Compound	Symmetry	Theory	Result
Y6Te13Mo2Pt3	C2/m	ML-r2SCAN+rVV10, quasi-harmonic to first order	r²SCAN orientation-averaged coefficient of linear thermal expansion at room temperature 11 ppm/K
VTi6Ta2Mg2Y	P4/nmm	ML-r2SCAN, quasi-harmonic to first order	r²SCAN orientation-averaged coefficient of linear thermal expansion at room temperature 9 ppm/K
Pt6Co2Mg2Ca	I4/mmm	ML-r²SCAN	αV/3 at room temperature 12 ppm/K
Mn2U3Si2	P-43m	ML-r²SCAN	αV/3 at room temperature 11 ppm/K